# Surrogate-model predictions (not calculations)

## C$_{8}$H$_{9}$FN$_{4}$O (space group P$\bar{1}$, triclinic)
ML-r2SCAN+rVV10 results
mass per unit volume: 1.57 g/cm3

## Nb$_{4}$BiC$_{2}$Se (space group Cmc2$_{1}$, orthorhombic)
ML-r2SCAN results
Ranganathan–Ostoja-Starzewski anisotropy index: 0.61

## P$\bar{3}$m1 CaCd$_{2}$P$_{2}$ (10$\bar{1}$1)/R$\bar{3}$c AlF$_{3}$ (0001) heterojunction, lattice match 3
ML-r2SCAN+rVV10 with HSE06 band edges results
conduction band offset (film relative to the substrate): -1.58 eV

## HfCrRuSn (space group F$\bar{4}$3m, cubic)
ML-r2SCAN results
Ranganathan–Ostoja-Starzewski anisotropy index: 0.46